# Neural-network predictions (not calculations)

Q: What does ML-r2SCAN+rVV10 give for the (100) surface plane of tetragonal Ba2OSe (#129) (from the bulk band edges)?
A: The ionisation energy is 3.94 eV.